Surrogate-model predictions for possibly hypothetical materials (not first-principles results):

GeAsP (P1, No. 1) by ML-r2SCAN+rVV10 => effective mass of electrons 0.28 mₑ
Be2Si2C3 (P42/nmc) by ML-r²SCAN => enthalpy of formation -0.10 eV atom⁻¹
amorphous Hf46Ni28Si26 oxide by ML-r2SCAN+rVV10 (remark: a learned potential made the glass) => elastic modulus 113 GPa
Mg2Sb2O7 (P-1), Mg on Sb's site by ML-r2SCAN with HSE06 band edges (remark: further charges may be stable) => (0/+) donor level above the valence band 0.84 eV
Ca2SiO4 (Imma), Cl on O's site, in the growth that favours it most by ML-r2SCAN with HSE06 band edges (remark: further charges may be stable) => defect formation energy E^f for a mid-gap Fermi level 1.56 eV
Zn2SnTe4 (Pmn21, No. 31) by ML-r2SCAN+rVV10 => effective mass of electrons 0.37 mₑ
Y2ZrCo2 (P4/mbm, No. 127) by ML-r²SCAN => G 26.9 GPa
In2AlAsSe3 (Cm, No. 8) by ML-HSE06 => ε_inf 7.01
SrNd4Sb4Te (C2/m) by ML-r²SCAN => enthalpy of formation -1.54 eV atom⁻¹
Pd2Si(10-10) deposited on Gd2BiO2(101) by ML-r2SCAN+rVV10 (remark: this method failed a lab check) => work of separation 1.60 J/m^2
C3S (Fd-3m, No. 227) by ML-r²SCAN => valence-band hole effective mass 1.00 mₑ
V2CH(0001) slab (R-3m, No. 166) by ML-r²SCAN => electron work function 4.69 eV
Cs3LiSnO4(001) slab (P21/m, No. 11) by ML-r²SCAN => VBM depth below vacuum 3.42 eV
Cs7Ba3Gd7ZnPo14 (R-3m) by ML-HSE06 => predicted bandgap 0.00 eV
PaAl14Cu4Pt6Au3 (I4/mmm, No. 139) by ML-r²SCAN => K0 156 GPa
Ga26Te56Se18 glass by ML-r2SCAN+D3 (remark: a learned potential made the glass) => formation energy per atom -0.21 eV atom⁻¹
Gd6SeO12 (R-3, No. 148) by ML-r²SCAN => effective mass of electrons 1.04 mₑ
lanthanum digermanide (LaGe2) (Cmmm, No. 65) by ML-PBEsol => room-temperature resistivity 48 μΩ·cm
LaTe/InAlP2(001) by ML-r²SCAN => interfacial energy per unit area (γ_int) 0.04 J/m^2
NbNOF6 (P42cm, No. 101) by ML-GW (G₀W₀@HSE06) => predicted bandgap 8.43 eV
MgNi2Sn2PtO9 (P21, No. 4) by ML-HSE06, on the structure from r2SCAN+U => ε∞ (HSE06) 4.48
SrCu2In3 (P6/mmm) by ML-r²SCAN => room-temperature resistivity 13.1 μΩ·cm
crystalline Hf3Zr on amorphous ZrO2 by ML-r²SCAN (remark: a learned potential made the glass) => unrelaxed interfacial separation energy per unit area 4.56 J/m^2
ScWOs(10-14) slab (R3, No. 146) by ML-RPBE => RPBE-calculated nitrogen adsorption energy ΔE_N* -2.24 eV
CsRbTeSe (P3m1, No. 156), at 300 K by ML-r2SCAN+rVV10 => lattice thermal conductivity without isotope scattering 0.58 W m-1 K-1
Mn2C3Al4(001) slab (I4/mmm, No. 139) by ML-r²SCAN => electron work function 3.39 eV
Cu3CdMnAsO6 (C2, No. 5) by ML-r2SCAN+U and HSE06 => ε_inf 4.77
amorphous S24Si28Sb5Se43 by ML-r2SCAN+rVV10 (remark: a learned potential made the glass) => gravimetric density 3.02 g/cm^3
bilayer AgCSO3F3 by ML-r2SCAN+rVV10 (remark: this method failed a lab check) => work of separation 0.147 J/m^2
IrGaSi (Cmce, No. 64) by ML-HSE06 => predicted bandgap 0.00 eV
Ti3CuBi (P4/nmm, No. 129) by ML-r²SCAN => enthalpy of formation -0.15 eV atom⁻¹
Pb2O(OH)I (Ibam, No. 72) by ML-r²SCAN => isotopically pure average lattice thermal conductivity at 300 K (r2SCAN, BTE) 0.99 W m-1 K-1